Approximate values: calculated results with some random noise added.

Here the metastable transition level (4+/3+) above Ev for N on O's site next to a vacancy of In in InGaZnO4 (P2/m, an ordered alloy) (remark: N_O–v_In(+4) may not be converged) is given by approximate HSE06 hybrid DFT as 2.22 eV.
Based on approximate HSE06 hybrid DFT, the metastable transition level (3-/4-) above Ev for strontium replacing hafnium complexed with magnesium replacing hafnium (Sr_Hf–Mg_Hf) in HfO2 (Pca2_1) is estimated at about 2.5 eV.
The entry for an oxygen interstitial complexed with an oxygen interstitial (O_i–O_i) in hexagonal La2O3 records the approximate HSE06 hybrid DFT metastable donor level (+/0) above Ev as 0.9 eV.
Checked the approximate HSE06 hybrid DFT metastable acceptor level (0/-) above Ev for a nitrogen interstitial complexed with hydrogen in an interstitial position (N_i–H_i) in wurtzite AlN and got about 5.7 eV.
For yttrium replacing zirconium complexed with yttrium replacing zirconium (Y_Zr–Y_Zr) in baddeleyite (ZrO2), the metastable acceptor level (0/-) above Ev expected from approximate HSE06 hybrid DFT is 1.4 eV.
For calcium replacing zirconium complexed with carbon replacing oxygen (Ca_Zr–C_O) in baddeleyite (ZrO2), the metastable transition level (4+/3+) above Ev expected from approximate HSE06 hybrid DFT is 2.9 eV.
The approximate HSE06 hybrid DFT number for the metastable acceptor level (0/-) above Ev of yttrium replacing zirconium complexed with lanthanum replacing zirconium (Y_Zr–La_Zr) in ordered Hf0.5Zr0.5O2 (Pc, alloy in an ordered configuration) is 1.13 eV.
Next is strontium replacing lanthanum complexed with strontium replacing lanthanum (Sr_La–Sr_La) in hexagonal La2O3 (remark: the host may rearrange around Sr_La–Sr_La(0)), where approximate HSE06 hybrid DFT puts the metastable acceptor level (0/-) above Ev at about 1.7 eV.
